formula  symmetry  system  functional  remark  result
Ge42As11Sb6Te41 glass (at.%)  -  -  ML-r²SCAN+rVV10  a learned potential made the glass  gravimetric density 5.47 g/cm³
Tl(10-10)–ML BiOCl interface  -  -  ML-r²SCAN+rVV10  -  unrelaxed work of adhesion 0.30 J m-2
TiSe2–ML ZrS3 interface  -  -  ML-r²SCAN+rVV10  -  unrelaxed work of adhesion 0.28 J m-2
PbNb2O6  #15  missing niobium atom  ML-HSE  further charges may be stable  E(0/−) - E_VBM 1.03 eV